{"formula": "two-layer SnAsS3", "xc": "ML-r2SCAN+rVV10", "remark": "this method failed a lab check", "work of separation W_sep [J/m^2]": 0.294}
{"formula": "PrSbO4", "sg": "P2_1/c, No. 14", "xc": "ML-r²SCAN", "CBM effective mass [m_0]": 0.51}
{"formula": "Ni3Se2 (11-20) on top of PtSe2 (0001)", "xc": "ML-r2SCAN+rVV10", "remark": "this method failed a lab check", "W_sep [J/m^2]": 0.82}
{"formula": "Pb(111) on Na2O(110) (antifluorite structure)", "xc": "ML-r2SCAN+rVV10 with HSE06 band edges", "n-type Schottky barrier [eV]": 0.75}
{"formula": "melt-quenched amorphous Mn22Si11Se63S4", "xc": "ML-r2SCAN+D3", "remark": "a learned potential made the glass", "predicted band gap (tail states excluded) [eV]": 1.59}
{"formula": "1L-MoTe2 contacted by Pb (100)", "xc": "ML-r2SCAN+rVV10 with HSE06 band edges", "remark": "this method failed a lab check", "n-type Schottky barrier [eV]": 0.47}
{"formula": "nickel gallium boride (Ni2Ga2B)", "sg": "Cmcm, No. 63", "xc": "ML-HSE", "predicted energy gap [eV]": 0.00}
{"formula": "magnesium zinc sulfide (Mg4ZnS5)", "sg": "I-4, No. 82", "case": "aluminum incorporated on the zinc sublattice", "xc": "ML-HSE", "remark": "further charges may be stable", "(+1/0) defect level above the top of the valence band [eV]": 4.15}
{"formula": "Mg2ZnCd3Sb8As16", "sg": "Pnma", "xc": "ML-r2SCAN, quasi-harmonic to first order", "mean linear thermal expansion coefficient at 300 K from r2SCAN [ppm/°C]": 7.2}
{"formula": "SrRhF6", "sg": "Fm-3m", "xc": "ML-r2SCAN+U", "heat of formation [eV per atom]": -2.71}
{"formula": "barium hafnium chloride (BaHfCl6)", "sg": "C2/c, No. 15", "case": "(132) face", "xc": "ML-r²SCAN", "surface energy per unit area [J/m^2]": 0.16}
{"formula": "P-6m2 WN(10-10) on F-43m GaSb(110), fit 2", "xc": "ML-r2SCAN+rVV10", "remark": "this method failed a lab check", "W_sep [J/m^2]": 0.50}